Machine-learning estimates, not calculations

Task: estimate the estimated HSE result for the silver–titanium complex (AgSi–TiSi) in diamond cubic silicon [Fd-3m, no. 227].
Answer: Eb (energy cost of separating the pair) for Fermi level at the valence band maximum 0.73 eV

Q: What does estimated HSE give for Mo on Y's site next to a vacancy of O in cubic Y2O3 [Ia-3] (remark: shallow levels aren't counted)?
A: The (+/0) donor level above the valence band is 4.07 eV.

Task: estimate the ML-estimated HSE result for Se on O's site next to interstitial C in α-quartz SiO2 [P3221].
Answer: Eb (energy cost of separating the pair) for Fermi level at the valence band maximum -0.71 eV

Task: estimate the estimated HSE result for the lanthanum–beryllium complex (La_Al–Be_i) in 2H-aluminum nitride (remark: shallow levels aren't counted).
Answer: (2+/0) transition level above the valence band 3.93 eV

Q: What does estimated HSE give for the sodium–nickel complex (Na_Zn–Ni_i) in wurtzite zinc oxide [P6_3mc, no. 186]?
A: The Eb (energy cost of separating the pair) for neutral defects is 3.16 eV.

Q: What does ML-predicted HSE give for Ga on Zr's site next to Si on Zr's site in HfZrO4 [Pc] (an ordered alloy)?
A: The Eb (energy cost of separating the pair) for neutral defects is 0.79 eV.

Q: What does ML-estimated r²SCAN give for vacancy-mediated phosphorus diffusion on the nickel sublattice in fluorite-type nickel disilicide?
A: The migration barrier is 2.67 eV.

Q: What does ML-HSE give for the iron–yttrium complex (FeZr–YZr) in m-zirconia?
A: The Eb (energy cost of separating the pair) for Fermi level at the conduction band minimum is -0.28 eV.

Q: What does ML-predicted HSE give for the tellurium–vacancy complex (TeGe–VGe) in diamond-cubic germanium?
A: The Eb (energy cost of separating the pair) for Fermi level at the valence band maximum is 1.58 eV.

Q: What does estimated HSE give for the indium–silicon complex (InGa–SiGa) in zinc-blende gallium phosphide?
A: The Eb (energy cost of separating the pair) for (In_Ga–Si_Ga)^{+} formed from In_Ga^{0} + Si_Ga^{+} is 0.05 eV.

Q: What does ML-HSE give for the chlorine–nitrogen complex (Cl_C–N_i) in zinc-blende silicon carbide (remark: shallow levels aren't counted)?
A: The (+/0) donor level above the valence band is 2.03 eV.

Q: What does ML-estimated HSE give for Ti on Ge's site next to interstitial C in rutile GeO2 [P42/mnm] (remark: shallow levels aren't counted)?
A: The (2+/+) double donor level above the valence band is 2.11 eV.